{"compound": "Fe(110)/In2O3(01−12) (corundum type) stack", "method": "ML-r²SCAN+rVV10", "remark": "this method failed a lab check", "ideal work of separation (W_sep) [J m⁻²]": 2.49}